Calculated results with some random noise added

When As on Si's site next to Ti on Si's site in 4H-SiC (P63mc) is calculated with approximate HSE, the binding energy (positive if they attract) (As_Si(+1) + Ti_Si(-1) → As_Si–Ti_Si(0)) is 0.41 eV.

When the $\mathrm{Ge_{Al}}$–$\mathrm{N_{O}}$ complex in alpha-aluminum oxide (R$\bar{3}$c) is calculated with approximate HSE, the transition level below conduction band (0/-2) is 1.42 eV.

When the $\mathrm{As_{Ga}}$–$\mathrm{Be_{Ga}}$ complex in zinc blende gallium(III) arsenide (F$\bar{4}$3m) is calculated with approximate HSE, the transition level above valence band (0/-1) is 1.31 eV.

When In vacancy in CuAu-I ordered InGaAs2 (P-4m2) (an ordered alloy) is calculated with approximate HSE (remark: v_In can rearrange into a lower defect), the transition level below conduction band (0/-1) is 0.37 eV.

When interstitial titanium ($\mathrm{Ti_{i}}$) diffusion in zinc blende aluminum arsenide (q = +1, unpaired electrons: 3) is calculated with approximate r²SCAN, the migration barrier (in all three dimensions) is 1.85 eV.

We ran approximate HSE on the $\mathrm{Al_{La}}$–$\mathrm{Zr_{La}}$ complex in hexagonal lanthana (P$\bar{3}$m1) and found that its binding energy (positive if they attract) (Fermi level at the conduction band's bottom) is -0.18 eV.

When the $\mathrm{C_{O}}$–$\mathrm{F_{O}}$ complex in polar orthorhombic hafnia (Pca2$_{1}$) is calculated with approximate HSE, the binding energy (positive if they attract) (Fermi level at the conduction band's bottom) is 0.27 eV.

We ran approximate HSE on the $\mathrm{Be_{In}}$–$\mathrm{Zn_{In}}$ complex in zinc blende indium(III) phosphide (remark: the host may rearrange around Be_In–Zn_In(0)) and found that its binding energy (positive if they attract) (between neutral defects) is 0.25 eV.

When the $\mathrm{Si_{Hf}}$–$\mathrm{Y_{Hf}}$ complex in HfSiO$_{4}$ (hafnium orthosilicate) (I4$_{1}$/amd) is calculated with approximate HSE, the binding energy (positive if they attract) (Si_Hf(-1) + Y_Hf(-1) → Si_Hf–Y_Hf(-2)) is -0.01 eV.

We ran approximate HSE on the $\mathrm{Mg_{Ga}}$–$\mathrm{Si_{Ga}}$ complex in zinc blende gallium(III) phosphide (F$\bar{4}$3m) and found that its binding energy (positive if they attract) (Mg_Ga(-1) + Si_Ga(+1) → Mg_Ga–Si_Ga(0)) is 0.11 eV.

When Mo on In's site next to interstitial H in bixbyite In2O3 (Ia-3) is calculated with approximate HSE, the binding energy (positive if they attract) (between neutral defects) is 0.03 eV.

When the $\mathrm{Ga_{Al}}$–$\mathrm{Zr_{Al}}$ complex in wurtzite aluminum nitride (P6$_{3}$mc) is calculated with approximate HSE, the binding energy (positive if they attract) (Ga_Al(0) + Zr_Al(0) → Ga_Al–Zr_Al(0)) is -0.45 eV.

We ran approximate HSE on C on O's site next to Ti on Ga's site in beta-Ga2O3 (C2/m) (remark: C_O–Ti_Ga(+6) has rearranged away from the named sites; C_O–Ti_Ga(+6) may not be converged; the host may rearrange around C_O–Ti_Ga(+5); C_O–Ti_Ga(+5) may not be converged; the host may rearrange around C_O–Ti_Ga(+6)) and found that its transition level below conduction band (+6/+5) is 3.16 eV.

When $\mathrm{V_{As}}$-mediated $\mathrm{S_{As}}$ diffusion in zinc blende boron arsenide (q = 0) is calculated with approximate r²SCAN (remark: In r2SCAN the search met a form with two or more host atoms on other elements' sites, 4.0 eV under the path's top; The program warned of excitonic_instability at the lowest form or on the highest hop, so an electronic state may not be the lowest; At the highest saddle the closed shell isn't the lowest electronic state), the migration barrier (in all three dimensions) is 6.52 eV.

We ran approximate HSE on the $\mathrm{Al_{Mg}}$–$\mathrm{Al_{Mg}}$ complex in rock salt magnesia and found that its binding energy (positive if they attract) (Fermi level at the valence band's top) is -0.4 eV.

We ran approximate HSE on the $\mathrm{Ge_{C}}$–$\mathrm{O_{C}}$ complex in cubic diamond (carbon) and found that its binding energy (positive if they attract) (between neutral defects) is 1.86 eV.